Formula  Symmetry  System  Functional  Remark  Transition level above valence band (+1/0) [eV]
SrZnSe2  P3m1  Al on Sr's site  ML-r²SCAN+rVV10 with HSE06 band edges  further charges may be stable  2.04